Surrogate-model predictions

With estimated HSE06 hybrid DFT, we obtain for V<sub>As</sub>-mediated Si<sub>As</sub> diffusion in ordered zinc-blende In<sub>0.5</sub>Ga<sub>0.5</sub>As (charge state +2) a migration barrier of 2.14 eV.